Estimates for ideal, clean interfaces

| formula | method | remark | work of separation [J/m²] |
|---|---|---|---|
| rhombohedral HgIn(01-12) deposited on cubic BP(100) | estimated r2SCAN+rVV10 | this method failed a lab check: work of separation | 1.9 |